Rough figures, taken from calculations and perturbed at random

monoclinic HfO2, Sn on Hf's site next to Zr on Hf's site / approximate HSE06 / binding energy (positive if they attract) (Fermi level at mid-gap): -0.2 eV